| compound | space group | case | theory | remark | result |
|---|---|---|---|---|---|
| Ag on c-BN(001) | - | - | ML-r²SCAN with HSE06 band edges | this method failed a lab check | electron Schottky barrier 3.06 eV |
| tetragonal BeGeP2 | I-42d | P vacancy (VP) | ML-r²SCAN with HSE06 band edges | further charges may be stable | acceptor ionization energy (0/-) 1.09 eV |